Calculated results with some random noise added

compound; space group; case; method; result
bixbyite Y2O3; Ia-3, cubic; migration of the calcium interstitial, charge state +2; approximate DFT (r2SCAN); migration barrier for 3D percolation 1.73 eV
cuprite Cu2O; Pn-3m, cubic; migration of the indium interstitial, charge state +1; approximate DFT (r2SCAN); migration barrier for 3D percolation 0.1 eV
diamond-cubic Ge; Fd-3m, cubic; migration of the chromium interstitial, charge state +1, unpaired electrons: 5; approximate hybrid DFT (HSE06); migration barrier for 3D percolation 0.21 eV
anatase TiO2; I4_1/amd, tetragonal; vacancy-mediated silicon diffusion on the titanium sublattice, charge state -4; approximate hybrid DFT (HSE06); Em along [1 0 0] 2.11 eV